Machine-learning estimates, not calculations

Compound & Symmetry & System & Theory & Remark & Distance of the +1/0 level below the conduction band [eV] \\
\hline
diamond-cubic Ge & Fd-3m & complex of a C interstitial and interstitial Mn & ML-predicted HSE06 & shallow levels aren't counted & 0.21 \\